Calculated results with some random noise added

| formula | space group | case | theory | remark | result |
|---|---|---|---|---|---|
| CdTe | F-43m | -2 state of Ca on the Cd site paired with a Cd vacancy, zinc-blende | approximate HSE06 | - | kinetic barrier to long-range diffusion (in all three dimensions) 1.39 eV |
| alpha-Al2O3 | - | nearest-neighbor pair of nitrogen on the oxygen site and a C_Al substitution | approximate HSE06 | the host may rearrange around C_Al(-2) | energy gain upon C_Al(-2) + N_O(-1) → C_Al–N_O(-3) 0.93 eV |